Predictions of a model fitted to DFT for materials that may not exist

Compound	Space group	Theory	Result
orthorhombic SrMg2Ga4SnSe10	Pmc21, no. 26	ML-r²SCAN + SOC	coefficient α of the linear-in-k spin splitting in the conduction band 0.1083 eV Å
Ba16P8H7F	P-3m1	ML-r²SCAN+rVV10 shifted to the HSE06 gap	index of refraction along c at a wavelength of 589 nm 3.15
tetragonal PtCoPd2Tl2	P-4m2, no. 115	ML-r²SCAN	tensile modulus 70 GPa
monoclinic SrCaMn2Cu2Se6	P21/m, no. 11	ML-r²SCAN	magnetic moment 0.591 μ_B/atom
cubic Cu2TaO4F	P4332, no. 212	ML-r²SCAN+U+rVV10	largest atomic magnetic moment 0.73 μ_B
tetragonal V2Pt9Al	P4/mmm, no. 123	ML-r²SCAN	volume-normalised absorption cross-section of a small spherical particle in water over 400–700 nm 8.70 μm²/μm³
Sc2Zn16In	R3m	ML-r²SCAN	density of states at the Fermi energy 0.211 per eV per atom
monoclinic FeTi2SbO8	C2/m, no. 12	ML-HSE06	min(E_non-FM) − EFM -12 meV per magnetic atom